| crystal | space group | case | theory | remark | result |
|---|---|---|---|---|---|
| minrecordite (CaZn(CO₃)₂) | - | (011̄2) surface plane, from the bulk band edges | ML-HSE06 | - | IP 8.53 eV |
| Mn₆Cu₅Zr | Cmmm, #65 | - | ML-HSE06 | - | estimated bandgap 0.00 eV |
| Ra3Si6O9N4 | P3 | neutral Si vacancy, Si-rich | ML-r2SCAN | - | defect formation energy 11.19 eV |
| Lu–Al–O glass (26.4 at.% Lu, 13.6 at.% Al and 60 at.% O) | - | - | ML-r²SCAN+rVV10 | a learned potential made the glass | Young's modulus of elasticity 124 GPa |
| Rb₃CoO₄ | Imm2, #44 | - | ML-r²SCAN+U | - | electron effective mass m* 13.0 m₀ |
| Si–Sr–Te–O glass (16.1 at.% Si, 14.9 at.% Sr, 7.3 at.% Te and 61.7 at.% O) | - | - | ML-r²SCAN with HSE06's shift | a learned potential made the glass; this method failed a lab check | estimated Tauc gap 4.39 eV |
| Si–Zn–O–N glass (23.7 at.% Si, 16.4 at.% Zn, 52.1 at.% O and 7.8 at.% N) | - | - | ML-r²SCAN+rVV10 | a learned potential made the glass | mass density ρ_m 3.39 g/cm^3 |
| amorphous Al52Mo48 oxide | - | - | ML-r²SCAN+rVV10 | a learned potential made the glass | energy of formation ΔE_f -2.69 eV per atom |